Estimated by a model fitted to DFT

Task: estimate the ML-estimated HSE06 result for Sc on Zr's site next to Ta on Hf's site in HfZrO4 (Pc) (an ordered alloy).
Answer: binding energy (positive if they attract) (Sc_Zr(-1) + Ta_Hf(0) → Sc_Zr–Ta_Hf(-1)) 0.08 eV

Task: estimate the surrogate HSE06 result for Si_int with charge +2 in WSe2 (P63/mmc) (bulk 2H).
Answer: activation energy for migration 1.26 eV

Q: What does surrogate HSE06 give for Be on the Si site next to La replacing a Hf atom in hafnon (HfSiO4)?
A: The complex binding energy with E_F at mid-gap is -0.66 eV.

Task: estimate the ML-HSE06 result for a complex of a missing Al atom and a K interstitial in θ-Al2O3.
Answer: binding energy with the Fermi level at the valence band's top 0.45 eV

Q: What does ML-predicted HSE06 give for Ga substituting for Si directly beside Na substituting for Si in zircon, ZrSiO4 (remark: shallow levels aren't counted)?
A: The transition level above valence band (-3/-4) is 2.97 eV.

Task: estimate the ML-predicted r2SCAN result for Fe migration by the interstitial mechanism in LaAlO3 (R-3c) (rhombohedral, charge 0).
Answer: energy barrier for diffusion (excluding formation) 1.33 eV

Task: estimate the surrogate HSE06 result for Ta on the Ga site next to a H interstitial in wurtzite GaN.
Answer: binding energy (positive if they attract) (Ta_Ga(0) + H_i(+1) → Ta_Ga–H_i(+1)) 1.51 eV

Q: What does estimated HSE06 give for Sc at a site normally held by Mg next to Hf substituting for Mg in MgO (Fm-3m) (remark: shallow levels aren't counted)?
A: The +3/+2 level relative to the VBM is 4.76 eV.

Q: What does estimated HSE06 give for the nearest-neighbour pair of a single Cr interstitial and S on the C sublattice in C (Fd-3m) (remark: shallow levels aren't counted)?
A: The 0/-1 thermodynamic level (from VBM) is 4.8 eV.

Task: estimate the ML-predicted HSE06 result for C on the N sublattice and the Lu_B substitutional defect on neighbouring sites in bulk hexagonal BN.
Answer: neutral binding energy 0.71 eV

Q: What does ML-estimated HSE06 give for an extra, interstitial hydrogen atom beside tellurium in place of one carbon atom in 4H-SiC?
A: The binding energy of the +1 complex is 1.66 eV.

Task: estimate the estimated HSE06 result for Si on B's site next to Y on B's site in c-BAs.
Answer: binding energy (positive if they attract) (Fermi level at mid-gap) -0.04 eV

Q: What does estimated HSE06 give for a complex of interstitial Ni and Ta on the Ga sublattice at nearest-neighbour separation in zinc-blende GaAs?
A: The binding energy (attraction positive) for Ta_Ga(+1) + Ni_i(0) → Ta_Ga–Ni_i(+1) is 0.21 eV.

Q: What does estimated HSE06 give for Cr at an interstitial site paired with Li substituting for Al at nearest-neighbour distance in wurtzite AlN?
A: The binding energy for E_F pinned at mid-gap is 2.67 eV.

Task: estimate the ML-predicted HSE06 result for a beryllium atom occupying a gallium site paired with an oxygen vacancy in InGaZnO4 (P2/m) (an ordered alloy).
Answer: stabilization energy of the pair in Be_Ga(-1) + v_O(+2) → Be_Ga–v_O(+1) 1.43 eV

Q: What does estimated HSE06 give for F at a site normally held by O in the first coordination shell of a single Be atom replacing Sr in tetragonal SrTiO3 (remark: shallow levels aren't counted)?
A: The ε(+2/+1) above the valence band maximum is 0.43 eV.

Task: estimate the ML-predicted HSE06 result for Be on Si's site next to interstitial Cu in alpha-quartz SiO2.
Answer: binding energy of the 0 complex 2.97 eV

Q: What does estimated HSE06 give for the Be_Ge-N_O complex in quartz-type GeO2?
A: The binding energy (positive if they attract) (Fermi level at mid-gap) is 1.87 eV.

Q: What does surrogate HSE06 give for fluorine at a sulfur site beside substitutional carbon on the tungsten sublattice in 2H-WS2 (P63/mmc)?
A: The stabilization energy of the pair in C_W(-1) + F_S(0) → C_W–F_S(-1) is 1.58 eV.

Task: estimate the ML-estimated HSE06 result for Y on Hf's site next to a vacancy of Hf in HfO2 (Pca21).
Answer: binding energy (positive if they attract) (Fermi level at the conduction band's bottom) -0.44 eV

Q: What does surrogate HSE06 give for the P-on-Si substitution paired with an extra Fe atom between lattice sites at nearest-neighbour distance in diamond cubic Si (Fd-3m) (remark: shallow levels aren't counted)?
A: The E(+2/+1) − E_VBM is 0.28 eV.

Task: estimate the ML-predicted HSE06 result for a complex of the Fe interstitial and substitutional Nb on the La site at nearest-neighbour separation in hexagonal La2O3.
Answer: fixed-charge binding energy for Nb_La(-2) + Fe_i(0) → Nb_La–Fe_i(-2) 1.04 eV

Task: estimate the surrogate HSE06 result for Cu migration by the interstitial mechanism in Y2O3 (Ia-3) (bixbyite, charge -1).
Answer: migration barrier 1.31 eV

Task: estimate the ML-predicted HSE06 result for interstitial Li paired with Ba on the Zr sublattice at nearest-neighbour distance in monoclinic ZrO2 (P21/c).
Answer: charge-conserving binding energy for Ba_Zr(0) + Li_i(+1) → Ba_Zr–Li_i(+1) 0.39 eV